Properties predicted by machine learning for possibly hypothetical materials

Calculations on Y21Ga8Bi3Se48 (space group #2) with ML-DFT-HSE06 yield an estimated band gap E_g of 2.00 eV. Calculations on C6H6IN (space group #145) with ML-r2SCAN+rVV10 yield a bulk elastic modulus of 10.5 GPa. With ML-r2SCAN with HSE06 band edges, we obtain for Au2Bi on AlGaN2(000-1) (remark: this method failed a lab check) a Schottky barrier to the conduction band of 2.68 eV. With ML-DFT-r2SCAN, we obtain for SiO2-Al2O3-Sc2O3 glass (molar ratio 81:11.9:7.1) (remark: a learned potential made the glass) an estimated E_g (with band tails) of 4.43 eV. With ML-DFT-PBEsol, we obtain for Sc3WN4 (space group #38) a bulk resistivity at room temperature of 35.1 μΩ·cm. With ML-r2SCAN+U, we obtain for Sr2CrVO6 (space group #12) an effective mass of electrons of 1.07 m_e. Calculations on the (100) surface of Pb2MgF6 (space group #64) with ML-DFT-r2SCAN yield an ionization energy of 7.53 eV. Calculations on the (310) surface of BaY4TaS4 (space group #87) with ML-r2SCAN+rVV10 yield a work function Φ of 2.71 eV. Calculations on the (310) surface of Th2Ti2Ni7Ge4 (space group #65) with an ML model of the study of adsorption in HSE06+D4 (starting from r2SCAN's structures) yield a HSE06-D4 adsorption energy of CO of -2.33 eV. With ML-HSE06 + spin-orbit coupling, we obtain for In0.5625Ga0.4375Sb/In0.6875Ga0.3125As on InAs(001) (remark: this method failed a lab check) an E_c(In0.6875Ga0.3125As) - E_c(In0.5625Ga0.4375Sb) of -0.76 eV. Calculations on the Ti2CCl2/monolayer MoSi2N4 junction with ML-r2SCAN+rVV10 with HSE06 band edges (remark: this method failed a lab check) yield a Schottky barrier to the conduction band of 1.36 eV. With ML-DFT-r2SCAN, we obtain for the (110) surface of Ta5Ru3 (space group #229) a work function Φ of 4.62 eV. Calculations on S_Si in celsian (barium aluminosilicate) with ML-r2SCAN with HSE06 band edges (remark: further charges may be stable) yield a (1-/0) defect level above the top of the valence band of 4.88 eV. With ML-DFT-r2SCAN, we obtain for Zr5ZnAl4 (space group #123) a shear modulus G of 52 GPa. Calculations on the LaPd3(100) (Pm-3m)/HfO2(001) (Pbca) interface with ML-r2SCAN+rVV10 (remark: this method failed a lab check) yield an ideal work of separation (W_sep) of 1.91 J m-2. With ML-DFT-r2SCAN, we obtain for Sm7GdO12 (space group Ia-3) a high-frequency relative permittivity of 3.89. Calculations on HfRh/ZnO(10-10) with ML-r2SCAN with HSE06 band edges (remark: this method failed a lab check) yield a Schottky barrier to the conduction band of -0.30 eV. Calculations on v_Y in yttrium selenite (Y2(SeO3)3) (space group #62) (in the growth limit that most favours this defect) with ML-r2SCAN with HSE06 band edges (remark: further charges may be stable) yield a formation energy (E_F = E_g/2) of 1.67 eV. With ML-RPBE, we obtain for the (10-10) surface of Fe3Zn (space group #194) an O adsorption energy (RPBE) of -0.34 eV. Calculations on HfZn2Si2O8 (space group #61) with ML-DFT-HSE06 yield a high-frequency relative permittivity of 3.09. With ML-DFT-r2SCAN, we obtain for TbInZn (space group #189) a bulk elastic modulus of 74 GPa. With ML-DFT-r2SCAN, we obtain for the Pt3Sb/a-Al2O3 interface, with 7 interfacial O atoms per nm² (remark: a learned potential made the glass; this method failed a lab check) an effective work function (EWF) of 6.13 eV. Calculations on Se73Si15Ge7S5 glass with ML-r2SCAN+D3 (remark: a learned potential made the glass) yield a formation energy per atom (ΔE_f) of -0.20 eV atom⁻¹. Calculations on the largely disordered Cd/a-ZrO2 interface with ML-DFT-r2SCAN (remark: a learned potential made the glass) yield an unrelaxed W_sep of 0.47 J m-2.